# Surrogate-model predictions for real and hypothetical materials (not simulated directly)

[ML-r2SCAN] ScNi2GeN (#63): bulk modulus = 174 GPa